Provenance: each value below was estimated by a machine-learned model emulating the named method, and none was calculated or measured. Some random noise has been added.

The entry for Cu(111)/In2O3(01-12) (corundum type) with fluorine at 3/4 monolayer coverage between film and substrate (remark: this method failed a lab check: a work of adhesion's change between two substrates) records the ML-predicted r2SCAN+rVV10 work of separation after relaxation as 0.9 J m⁻².
With exchange and correlation described by ML-predicted r2SCAN, the interface segregation energy (lowest-energy interface site minus semiconductor bulk site) for the Al_i defect at the interface of ScRu on Si(111) (remark: an idealized interface) is -2.35 eV.
The entry for the Nb(110)/HfO2(101) (tetragonal zirconia type) interface with silicon impurities at 1.5e14 cm⁻² (remark: this method failed a lab check: a work of adhesion's change between two substrates) records the ML-predicted r2SCAN+rVV10 relaxed work of adhesion as 1.8 J m⁻².
The pairing energy for neutral defects (isolated defects minus complex) obtained with ML-predicted HSE06 for zirconium at the germanium position paired with an oxygen interstitial in zinc-blende SiGe (ordered alloy phase) is 1.8 eV.
In this work, the work of separation (relaxed, with the impurity staying on whichever surface gives the lower energy) for the Cu3Au(111)/Al-ended 211 MAX-type Ti2AlN(0001) interface with 1.4e15 atoms/cm² of nitrogen (remark: not checked against measurements) at the ML-predicted r2SCAN level is 0.1 J m⁻².
